Estimates from a network trained on simulations for possibly hypothetical materials.

We ran ML-r²SCAN on the BiSe2Zn3(100) surface in No. 36 and found that its E_surf is 0.3 J/m2. When La3NiO7 in No. 19 is calculated with ML-r2SCAN+U (remark: without LO-TO splitting), the highest-frequency Γ mode without LO–TO splitting is 670 cm⁻¹. When a CuZn contact to silicon(110), with segregated As is calculated with ML-r²SCAN, the interface energy is 0.9 J/m2. We ran ML-r²SCAN on the point defect V_La^{×} in AsLaO4 in No. 88 (La-rich) and found that its ΔE_f is 15.7 eV.